Estimates, from a fitted model

For each compound: ML-estimated melting point T_m [K]; ML-estimated volume per atom [Å³]; ML-estimated hardness [GPa]; ML-estimated maximum zone-centre phonon frequency [cm-1]; ML-estimated shear modulus [gigapascals]
Tl2Pb: 510 29.1 0.258 75 7.4
YI₂: 1100 35.5 1.15 190 11
cubic Fe₁.₂Ru₀.₈ [No. 221]: 1800 12.62 3.26 260 120
Eu₂GeP₂: 1500 25.0 4.12 300 34
RbGePdCl₅: 570 27.8 1.29 380 7.0
SI₄: 390 39.7 0.57 350 5.3
LiZnCl₃: 570 21.8 0.85 380 10